Surrogate-model predictions

the YPt2(110) (Fd-3m)/NbGa3(112) (I4/mmm) interface was studied in ML-r²SCAN+rVV10, where its work of separation equals 3.07 J m⁻².
Within ML-r²SCAN+rVV10, P63/mmc Ti2AlC(0001) on P21/c Sr2B2O5(100) (remark: this method failed a lab check: work of separation) is found to have a work of separation of 1.12 J m⁻².